Approximate values from a learned model for possibly hypothetical materials.

When GeMoAg24 in C2/m is calculated with ML-DFT (r2SCAN), the elastic stiffness C66 is 30.7 GPa.
When AuClF6 in P21 is calculated with ML-r2SCAN+rVV10 and r2SCAN, the elastic stiffness C66 is 6.1 GPa.
When the hafnium sulfide Hf$_{3}$S$_{4}$ in C2/m, no. 12 is calculated with ML-DFT (r2SCAN), the elastic stiffness C66 is 56.0 GPa.
When the strontium lanthanum oxide SrLa$_{2}$O$_{4}$ in C2/m, no. 12 is calculated with ML-r2SCAN+rVV10, the elastic stiffness C66 is 40.5 GPa.
We ran ML-r2SCAN+rVV10 on RbAuSe in Cmcm and found that its elastic stiffness C66 is 4.8 GPa.
We ran ML-DFT (r2SCAN) on BaSrOSe in P2$_{1}$/m, no. 11 and found that its elastic stiffness C66 is 21.3 GPa.
When Zn2Be2Sn in I4/mmm is calculated with ML-DFT (r2SCAN), the elastic stiffness C66 is 37.5 GPa.
We ran ML-DFT (r2SCAN) on Pd2Pt in Pnnm and found that its elastic stiffness C66 is 73.7 GPa.